Calculated results with some random noise added

Compound, Symmetry, Case, Functional, Result
2H-MoS2, "P63/mmc, hexagonal", O_S-V_S, approximate DFT-HSE06, pairing energy for O_S⁰ + V_S¹⁻ → (O_S–V_S)¹⁻ (energy cost of separating the pair) -0.1 eV
ordered zincblende GaInAs2, -, "interstitial Be (Be_i) diffusion, 2+ charge state", approximate DFT-r2SCAN, 2D migration barrier in the (0 0 1) plane 1.25 eV